README: all listed values are machine-learned estimates of what the stated method would give and should not be cited as calculations or measurements. Some random noise has been added.

According to ML-HSE06, the binding energy of the added interstitial for a cluster of three Sn substituted next to a vacancy in silicon after capturing a single Pt interstitial (remark: all defects neutral) equals 2.8 eV.
For a system consisting of O occupying one P site with the Sc_In substitutional defect as its nearest neighbour in InP, the ML-HSE06 neutral-pair binding energy (positive when the pair is more stable than its separate neutral parts) is 0.9 eV.
ML-HSE06 binding energy (drop in energy from two distant neutral defects to one neutral pair) for the nearest-neighbour configuration of Ba occupying one Hf site and the N interstitial in monoclinic HfO2: about 1.4 eV.
Note on the nearest-neighbour pair of a vacancy on the P sublattice and the Te-on-P substitution in zinc-blende GaP: neutral-state binding energy with ML-HSE06 is about 1.4 eV.
